MoO3 [Pbcn], (110) surface, from the bulk band edges by ML-r2SCAN meta-GGA -> ionisation energy 8.5 eV
CdZnTe₂ (110) contacted by NbCrN by ML-r2SCAN meta-GGA -> interfacial energy 0.5 J m⁻²
trigonal O3 Rb2 Se1 [P3̄m1] by ML-r2SCAN meta-GGA -> electron band mass 1.8 m₀
monoclinic B10 Ba4 Br1 F2 Na1 O18 [P2₁/c] by ML-r2SCANh -> static dielectric constant 8